ML-r2SCAN+rVV10 predicts that amorphous 61Ta2O5-17.1Nb2O5-12.4Bi2O3-9.5GeO2 (mol%) (remark: a learned potential made the glass) has a volumetric mass density of 6.92 g/cm^3.
ML-r2SCAN meta-GGA predicts that orthorhombic Cs2CdP2O7 (space group Pnma) has a shear modulus of elasticity of 16.7 GPa.
ML-r2SCAN meta-GGA predicts that the InAlAs2 (110)/Ti2AlC interface has a specific interface energy γ_i of 0.24 J/m².
ML-r2SCAN meta-GGA gives monoclinic Cs2In2SbTe5 (space group C2) a shear modulus of elasticity of 6.8 GPa.